Estimates, from a fitted model

Columns: ML-estimated atomic volume [Å³]; ML-estimated melting point [K]; ML-estimated Debye temperature θ_D [K]; ML-estimated shear modulus [GPa]
Ca3Al3InO9, 13.7 2031 503 48
Tb4S3N2, 21 2043 288 41
LiScSiH3F5, 11.2 595 396 19
Ni0.3Mg0.7O, 9.3 2553 799 110
trigonal MgGa2C2 (P-3m1, no. 164), 12.1 1498 536 78
GeS3Tl2, 27 771 145 9
rhombohedral Rb3B6BrO10 (R3m, no. 160), 13.9 1129 414 32
CaMg3O12Si4, 10.9 1612 699 70
Mg0.95Co0.05O, 9.4 2565 902 120
ZnTi2O2(PO4)2, 11.6 1389 544 57
Na2MnS2O8, 12.4 997 421 25
CaCo2Zn2, 16.8 1061 298 33
GdH3Rh, 10.2 1278 338 44
Mn4Te9Ta2, 27 1217 155 17
TeNiCu3O7, 10.8 1388 426 58
monoclinic In8Te3 (C2/m, no. 12), 29 639 154 16
monoclinic MgO6WY2 (P21/c, no. 14), 11.7 2146 484 78
Cr6Cl7, 20 897 230 14
B6PH6, 10.8 486 352 8.0
MoAgH8Si2N2F6, 10.6 479 279 12
CsCdC3Se3N3, 25 530 134 5.9
Mg2TlIn2FeSe8, 27 1045 194 16
Nb2NiH4C2Br8, 22 567 160 8.0
K3EuHo4P2O14, 13.9 1835 394 50
KMnH2C3O7, 12.2 771 346 17
Bi4Au1.95Nb0.05O9, 15.4 1155 224 29
CaAlNi, 19.3 1175 360 34
LiYAl2, 19.9 1236 432 41
Al3InTi2, 17.1 1591 493 74